## AuRb3Ge4 (space group Pmmn), In-on-Ge substitution, in the growth regime where the defect forms most readily
ML-r²SCAN with HSE06 band edges results
remark: further charges may be stable
defect formation enthalpy with the Fermi energy at midgap: 0.62 eV

## NiUSi (space group Pnma)
ML-HSE06 results
estimated VBM–CBM gap: 0.00 eV

## Si/Si0.40625Ge0.59375 on Si0.375Ge0.625(001)
ML-HSE06+SOC results
remark: this method failed a lab check
valence band lineup (first layer measured from the second layer): -0.31 eV

## YFeO3(001)/cubic GaN(110) interface
ML-r²SCAN+rVV10 results
remark: this method failed a lab check
work per unit area to separate the interface into two free surfaces: 2.44 J/m2

## ScMn2ZnO6 (space group Pnna)
ML-r²SCAN+U results
conduction-band effective mass: 1.60 mₑ

## CdZnTe2(110) contacted by VRh3
ML-r²SCAN with HSE06 band edges results
remark: this method failed a lab check
n-type Schottky barrier height: 0.56 eV

## (110)-oriented FeNbO4 surface (space group I41md), from the bulk band edges
ML-HSE06 results
IP: 8.41 eV

## CsZnBi (space group Pmn21)
ML-r²SCAN+rVV10 results
formation energy per atom: -0.34 eV atom⁻¹